Estimated by a model fitted to DFT

{"compound": "PaN(100) (Fm-3m) grown on Fe2O3(10-11) (R-3c)", "method": "estimated r²SCAN+rVV10", "remark": "this method failed a lab check: work of separation", "ideal work of separation [J m-2]": 3.36}
{"compound": "Fm-3m Pb(100) on Pm-3m PrCd(100)", "method": "estimated r²SCAN+rVV10", "ideal work of separation [J m-2]": 1.72}
{"compound": "P4/mmm FePt(001) on P63/mmc RhTe(10-10)", "method": "estimated r²SCAN+rVV10", "ideal work of separation [J m-2]": 2.98}
{"compound": "Fm-3m TaC(100) on R-3m B(01-12)", "method": "estimated r²SCAN+rVV10", "remark": "this method failed a lab check: work of separation", "ideal work of separation [J m-2]": 2.35}
{"compound": "Co(10-11) (P63/mmc) grown on Ca2ZnN2(110) (I4/mmm)", "method": "estimated r²SCAN+rVV10", "remark": "this method failed a lab check: work of separation", "ideal work of separation [J m-2]": 2}
{"compound": "P-3m1 PtSe2(0001) on P-6m2 ZrTe(11-20)", "method": "estimated r²SCAN+rVV10", "ideal work of separation [J m-2]": 1.04}
{"compound": "Fm-3m Rb2Te(111) on I-42d AgAlS2(103)", "method": "estimated r²SCAN+rVV10", "ideal work of separation [J m-2]": 0.52}
{"compound": "Pb2OClF(010) (Cmme) grown on CuAlO2(01-12) (R-3m)", "method": "estimated r²SCAN+rVV10", "ideal work of separation [J m-2]": 0.62}
{"compound": "I4/mmm NbPd3(001) on Fd-3m YIr2(100)", "method": "estimated r²SCAN+rVV10", "ideal work of separation [J m-2]": 5.08}
{"compound": "Pt(111) on top of MgTiO3(10−14) (ilmenite type)", "method": "estimated r²SCAN+rVV10", "remark": "this method failed a lab check: a work of adhesion's change between two substrates", "ideal work of separation [J m-2]": 1.08}
{"compound": "CrSb(10-10) (P63/mmc) grown on NbO(100) (Pm-3m)", "method": "estimated r²SCAN+rVV10", "ideal work of separation [J m-2]": 2.52}
{"compound": "PtTe(0001) (R-3m) grown on Hf2N2S(01-11) (P-3m1)", "method": "estimated r²SCAN+rVV10", "remark": "this method failed a lab check: work of separation", "ideal work of separation [J m-2]": 0.44}